Surrogate-model predictions for real and hypothetical materials:

When crystalline W$_{3}$Zn on top of a-Al$_{2}$O$_{3}$ is calculated with ML-r2SCAN (remark: a learned potential made the glass), the unrelaxed work of separation is 2.4 J/m².